# Machine-learning estimates (not calculations)

Crystal & Space group & Theory & Shear modulus [GPa] \\
\hline
Ti$_{4}$CN$_{2}$ & P4/mmm & ML-r2SCAN & 144 \\
RbAu4Ge2 & I4/mcm & ML-r2SCAN & 20.7 \\
SrPdIr$_{4}$ & P$\bar{6}$m2 & ML-r2SCAN & 86 \\
Hf$_{5}$TaGe$_{4}$ & P4/mbm & ML-r2SCAN & 90 \\